Estimates, from a fitted model

compound | ML-estimated thermal conductivity κ [W/(m K)]
Ir2TeO7: 15.0
Pd5Hg0.9Mg0.1Se (palladium mercury magnesium selenide): 20.8
AgLiTe (silver lithium telluride): 0.92
Rb2Mo5As9O33: 1.88
BaGeIn2Se6: 0.54
Ca4ErAl3O10 (calcium erbium aluminum oxide): 2.14
SrMg2P2 (strontium magnesium phosphide): 6.9
Cu0.75Ni0.25F2 (copper nickel fluoride): 3.08
SrBi2PdO5 (strontium bismuth palladium oxide): 1.63
ZnCrO2 (zinc chromium oxide): 6.0
MnCr2Se4: 2.90
Cl4Cs2I2Pb: 0.335
Sr2LuNbO6 (strontium lutetium niobium oxide) (space group P21/c): 2.59
Cl2CuIS: 1.01
RbLaTi2O6 (rubidium lanthanum titanium oxide): 2.10
YHf3Sb2 (yttrium hafnium antimonide): 11.4
H7O10P2Pr: 1.28
Si0.99P0.01: 60
Cs6ZnO4: 0.68
La0.03Sr1.97Nb2O7 (lanthanum strontium niobium oxide): 1.31
europium(II) sulfate: 4.22
NiV2: 12.1
LuAlS3: 2.03
C4Ge3Ni: 29.4